Estimated by a model fitted to DFT

[ML-HSE06] monoclinic HfO2, vacancy-assisted diffusion of substitutional As on O sites, 3+ charge state: migration barrier = 2.77 eV